Output of a DFT surrogate for known or invented materials (not simulated directly):

## Nb$_6$Sn$_3$C$_4$ in P$\bar{3}$1m
ML-DFT (r2SCAN) results
lowest plasmon frequency: 19.2 eV

## Ga$_4$Ni$_{15}$Ge$_{23}$ in C2/m
ML-DFT (r2SCAN) results
lowest plasmon frequency: 18.0 eV

## ordered Ba$_{0.125}$Ca$_{0.875}$AgRh$_2$ in R$\bar{3}$m
ML-DFT (r2SCAN) results
lowest plasmon frequency: 8.9 eV

## SrSi$_2$In$_3$ in P4/mmm
ML-DFT (r2SCAN) results
lowest plasmon frequency: 12.5 eV

## Nb4InPtN2 in P-6m2
ML-DFT (r2SCAN) results
lowest plasmon frequency: 14.7 eV

## SrLaGa4Pt2Rh2 in R3
ML-DFT (r2SCAN) results
lowest plasmon frequency: 13.1 eV

## Sc$_6$Ga$_3$Sn$_2$Te$_3$Se$_3$ in Fdd2
ML-r2SCAN+rVV10 results
lowest plasmon frequency: 16.7 eV

## Pt$_6$Sc$_2$Al in P$\bar{6}$2m
ML-DFT (r2SCAN) results
lowest plasmon frequency: 12.6 eV

## ZrOsB4 in Pbam
ML-DFT (r2SCAN) results
lowest plasmon frequency: 23.2 eV

## BaNbSb4Te4As2 in P-6m2
ML-r2SCAN+rVV10 results
lowest plasmon frequency: 14.9 eV

## La$_2$HfN$_2$ in R$\bar{3}$m
ML-DFT (r2SCAN) results
lowest plasmon frequency: 11.8 eV

## Te$_2$MgRh in Fm$\bar{3}$m
ML-DFT (r2SCAN) results
lowest plasmon frequency: 16.7 eV